Estimates, from a fitted model

ML-estimated modulus of compression [GPa]
RbC4SeO3F9 10.5
Ba2TaCoO6 160
GdFe2H7 79
Co3Ga2Ge3O12 180
Mg2Al4Mo3WSe16 53
Co2Ir4Br 155
Ba0.7Nd0.3 12.9
PrCu0.6In1.4 65
Na3PdCl5 19.1
La0.94Nd0.06CO3F 107
Sc0.02Hf0.98C0.97 244
SrHo2CoO5 141
K4Mo2OCl10 17.8
La2Cr6Zn3S13C 77
SrEu3Ho2Al2O10 127
CsMn(CO3)F 53